According to ML-r2SCAN+rVV10 with HSE06 band edges, MgPd(110) [Pm-3m]/YScO3(001) [Pnma] (remark: this method failed a lab check) has an n-type Schottky barrier of 2.89 eV.